Values estimated by a neural network for known or invented materials

* monoclinic SrPdSi₂ (P2₁/m): ML-r2SCAN meta-GGA ρλ product along the least favorable axis 38 ×10⁻¹⁶ Ω m²
* tetragonal Gd₂Re₃Sn₅ (P4/mnc): ML-r2SCAN meta-GGA formation energy with SOC -0.2 eV atom⁻¹
* trigonal Mn₈Nb₃Sn₂Pt₄ (P3m1): ML-r2SCAN meta-GGA ρλ 37 ×10⁻¹⁶ Ω m²
* tetragonal Ni₃Ge₅ (I4/mmm): ML-r2SCAN meta-GGA width of the hyperbolic region 0.00 eV